Surrogate-model predictions

1. cubic ZnTe, vanadium in an interstitial position complexed with Cu in an interstitial position: ML-estimated hybrid DFT (HSE06) binding energy E_b (> 0 is attractive) for (Cu(i)-vanadium(i))× formed from Cu(i)× + vanadium(i)× 0.9 eV
2. alpha-quartz GeO2 [P3_121], Y(Ge)–Ti(Ge) complex: ML-predicted hybrid DFT (HSE06) binding energy E_b (> 0 is attractive) for (Ti(Ge)-Y(Ge))• formed from Ti(Ge)× + Y(Ge)• 0.66 eV
3. α-quartz SiO2, Na(i)–Cu(i) complex: estimated hybrid DFT (HSE06) binding energy E_b (> 0 is attractive) for (Cu(i)-Na(i))× formed from Cu(i)′ + Na(i)• 1.8 eV
4. 2H-MoS2, H(i)–Mg(Mo) complex: ML-predicted hybrid DFT (HSE06) binding energy E_b (> 0 is attractive) for (Mg(Mo)-H(i))× formed from Mg(Mo)′ + H(i)• 1.08 eV